Surrogate-model predictions

- MgO (Fm-3m), Sn_Mg substitutional defect and Al at a site normally held by Mg on neighbouring sites: ML-predicted HSE06 binding energy (positive if they attract) (between neutral defects) 0.76 eV
- silicon, Se in place of one Si atom next to a Co atom at an interstitial site: surrogate HSE06 binding energy of the +1 complex 0.56 eV